Estimates, from a fitted model

For each compound: ML-estimated characteristic Debye temperature [K]; ML-estimated melting point [kelvins]; ML-estimated volume per atom [Å³]; ML-estimated enthalpy of formation [eV/at.]; ML-estimated bulk modulus [gigapascals]
Sr2MnHg2As2O2 = 190, 1215, 19.77, -1.35, 58
ZnNi2P2 = 360, 1269, 13.06, -0.47, 136
NaTm2IrO6 = 370, 1672, 11.93, -2.61, 127
RbSi3C3N7 (Pca2_1, no. 29) = 470, 1134, 14.77, -0.59, 54
Sr8P2O13 = 400, 2090, 14.54, -3.23, 91
V3S2 = 480, 1941, 13.77, -0.90, 141
NPt2 = 250, 1411, 12.97, 0.30, 262
Be5Se2 (P21/c) = 510, 1592, 13.12, -0.40, 76
FeSi0.98Ir0.02 = 670, 1678, 11.22, -0.40, 185
Zr0.95Nb0.05As1.4Se0.5 = 350, 1732, 19.53, -1.09, 113
Eu2CaBi2 = 170, 1569, 35.6, -1.12, 35.4
Ir0.9114Ni0.0186Te2 = 220, 1520, 23.6, -0.31, 101
Cs2SiSe1.2S2.8 = 150, 861, 32.6, -1.19, 14.5
CuTePb2O6 = 290, 1271, 13.38, -1.19, 96
LaFeAs0.95P0.05O0.85 = 310, 1762, 18.02, -1.92, 87
Y2Ir2S7 (Fd-3m, no. 227) = 310, 1742, 18.95, -1.31, 109
Os2As = 330, 2043, 14.77, 0.05, 273
SrMn2Bi2 = 190, 1232, 29.5, -0.38, 37.1
HfCoSi = 390, 2129, 14.48, -0.86, 180
Mn6Cr2Fe5As10 = 330, 1310, 14.92, -0.30, 91
Sr4Ti5Te4O22 = 360, 1469, 14.14, -2.63, 67
ErNi1.24Fe1.76 = 280, 1339, 15.09, -0.24, 115
Sr2NdTi2C = 220, 1330, 27.3, -0.20, 40.3
Tm26Re8In9 = 210, 1618, 24.6, -0.42, 80
PrMnGe4 = 300, 1194, 18.87, -0.44, 84
Ca3Si2Sb4 = 250, 1321, 28.6, -0.70, 42.7
LaAl0.16Ni4.84 (P6/mmm, no. 191) = 370, 1634, 14.38, -0.28, 137
SmGa2Pt3 = 290, 1856, 17.72, -0.90, 158
La4N5 = 320, 1742, 17.62, -1.42, 101
LaNi2P0.97Ge1.03 = 370, 1643, 16.37, -0.89, 122
Ba3FeP3 = 240, 1476, 28.5, -1.08, 40.7
EuCu1.86N0.06P1.94 = 290, 1423, 16.92, -0.75, 81